# Output of a DFT surrogate for real and hypothetical materials (not first-principles results)

Task: estimate the ML-r2SCAN+rVV10 result for cubic ZnS(110) on 4H SiC(10-10) (remark: this method failed a lab check).
Answer: ideal work of separation 1.7 J m-2

Q: What does ML-r2SCAN with HSE06 band edges give for Cl on the O site in BNbO₄ [P4/mmm] (remark: further charges may be stable)?
A: The (+1/0) CTL above the VBM is 2.9 eV.

Q: What does ML-r2SCAN meta-GGA give for the Ba₂IrH₆ (112) surface [I4/mmm]?
A: The surface energy γ is 0.5 J m-2.

Q: What does ML-HSE06 hybrid DFT give for Sr₃As₄O₁₂ [C2/m]?
A: The estimated bandgap is 4.4 eV.

Task: estimate the ML-r2SCAN meta-GGA result for a neutral C-site vacancy in Lu₃Zr₂Ti₄C₄N [R-3m] (carbon chemical potential at its upper limit).
Answer: E_f 2.9 eV

Task: estimate the ML-r2SCAN meta-GGA result for VTc₂O₆ [P4₂/mnm].
Answer: incompressibility 265 GPa

Q: What does ML-r2SCAN with HSE06 band edges give for F on the Se site in CaCd₃Se₄ [P-4n2] (at the defect's most favorable μ limit) (remark: further charges may be stable)?
A: The formation energy for EF in the middle of the band gap is 0.9 eV.

Q: What does ML-r2SCAN meta-GGA give for CoSiP [P4/nmm]?
A: The estimated bandgap is 0.0 eV.

Task: estimate the ML-r2SCAN meta-GGA result for CsCu₃S₂ [C2/m].
Answer: static εr 13

Q: What does ML-r2SCAN+rVV10 give for glassy InSiSnAlOx (In:Si:Sn:Al = 44:23:21:12) (remark: a learned potential made the glass)?
A: The mass density is 5.4 g/cm³.

Q: What does ML-r2SCAN+U give for Na₂Cu₃(WS₃)₄ [P-1]?
A: The incompressibility is 35 GPa.

Task: estimate the ML-r2SCAN, without spin-orbit coupling, averaged at 300 K, over all directions result for Nd2Si3O9 [P-1].
Answer: mean hole effective mass mh* 7 m_0